Surrogate-model predictions

| formula | method | remark | interfacial work of separation [J/m^2] |
|---|---|---|---|
| Ti3AlC2(0001) [P63/mmc] deposited on NbAs2(10-1) [C2/m] | ML-estimated r2SCAN+rVV10 | - | 3.36 |
| Hf5Te4(110) [I4/m] deposited on TiAl3(001) [I4/mmm] | ML-estimated r2SCAN+rVV10 | - | 1.95 |
| Ti3Ge(110) [I-4] deposited on Mn5Ge3(10-10) [P63/mcm] | ML-estimated r2SCAN+rVV10 | - | 2.9 |
| Fm-3m Rh(111) on Ia-3 Sc2O3(100) | ML-estimated r2SCAN+rVV10 | this method failed a lab check: work of separation | 1.53 |
| Sr(001)/polar orthorhombic hafnia-structured ZrO2(100) interface | ML-estimated r2SCAN+rVV10 | this method failed a lab check: a work of adhesion's change between two substrates | 1.39 |
| TaGe2(0001) [P6222] deposited on SrMg2As2(0001) [P-3m1] | ML-estimated r2SCAN+rVV10 | this method failed a lab check: work of separation | 1.2 |
| Ge(100) [Fd-3m] deposited on AgAuF4(100) [I4/mcm] | ML-estimated r2SCAN+rVV10 | - | 2.28 |
| AlGaAs2(100) [P-4m2] [zincblende (110)] deposited on Na2HgO2(001) [I4/mmm] | ML-estimated r2SCAN+rVV10 | - | 0.27 |
| ZrRu(111) [Pm-3m] deposited on NbB2(0001) [P6/mmm] | ML-estimated r2SCAN+rVV10 | - | 4.78 |
| Cu6Sn5(001) [C2/c] deposited on Pd3S(001) [Cmcm] | ML-estimated r2SCAN+rVV10 | - | 2.64 |
| ZrMo2(110) [Fd-3m] deposited on LuIr2(100) [Fd-3m] | ML-estimated r2SCAN+rVV10 | - | 4.7 |
| Im-3m Na(111) on Fm-3m Pd(111) | ML-estimated r2SCAN+rVV10 | - | 2.01 |
| P-3m1 BaMg2Bi2(0001) on Fm-3m GeTe(100) | ML-estimated r2SCAN+rVV10 | - | 0.68 |
| Ga2O3(100) [C2/m] deposited on Li2S(110) [Fm-3m] | ML-estimated r2SCAN+rVV10 | - | 0.79 |
| Ba(110)/LaOCl(001) interface | ML-estimated r2SCAN+rVV10 | this method failed a lab check: a work of adhesion's change between two substrates | 0.47 |
| Sc2C(0001) [P-3m1] deposited on TlAgTe(001) [Pnma] | ML-estimated r2SCAN+rVV10 | this method failed a lab check: work of separation | 1.91 |
| Fm-3m Au(111) on C2/c Nb2O5(100) | ML-estimated r2SCAN+rVV10 | this method failed a lab check: work of separation | 0.55 |
| TmMg(110) [Pm-3m] deposited on Ca3SiO(001) [Pnma] | ML-estimated r2SCAN+rVV10 | this method failed a lab check: work of separation | 1.21 |
| Pnma Ni3B(010) on I4/mcm Mo5Si3(110) | ML-estimated r2SCAN+rVV10 | - | 5.23 |
| NiO(100) [Fm-3m] deposited on SnF4(001) [I4/mmm] | ML-estimated r2SCAN+rVV10 | - | 0.95 |
| LuIr2(110) [Fd-3m] deposited on YSi2(10-11) [P6/mmm] | ML-estimated r2SCAN+rVV10 | - | 3.71 |
| Cu(111) [Fm-3m] deposited on PtGe2(010) [Pnnm] | ML-estimated r2SCAN+rVV10 | - | 2.43 |
| P21/m V2O5(001) on P-4m2 CdZnTe2(112) [zincblende (110)] | ML-estimated r2SCAN+rVV10 | - | 0.47 |
| Co(10-10) [P63/mmc] deposited on YTaO4(010) [P2/c] | ML-estimated r2SCAN+rVV10 | this method failed a lab check: work of separation | 0.89 |
| Hf3Si2(110) [P4/mbm] deposited on Fe3Al2Si4(010) [Cmcm] | ML-estimated r2SCAN+rVV10 | - | 4.65 |
| Pb(111)/Sr-terminated SrSnO3(010) interface | ML-estimated r2SCAN+rVV10 | this method failed a lab check: a work of adhesion's change between two substrates | 0.65 |
| C(0001) [P63/mmc] deposited on InP(110) [F-43m] | ML-estimated r2SCAN+rVV10 | this method failed a lab check: work of separation | 0.27 |
| CaSnO3(0001) [R-3] deposited on SiS2(100) [Ibam] | ML-estimated r2SCAN+rVV10 | - | 0.23 |
| Pd3B(110) [Pnma] deposited on BaZrO3(100) [Pm-3m] | ML-estimated r2SCAN+rVV10 | this method failed a lab check: work of separation | 1.29 |
| In(001) [I4/mmm] deposited on TbZn(110) [Pm-3m] | ML-estimated r2SCAN+rVV10 | - | 1.78 |
| TaO2(100) [P42/mnm] deposited on Cr3Si(111) [Pm-3n] | ML-estimated r2SCAN+rVV10 | - | 2.67 |
| Nb5Te4(110) [I4/m] deposited on CoSi2(110) [Fm-3m] | ML-estimated r2SCAN+rVV10 | - | 1.58 |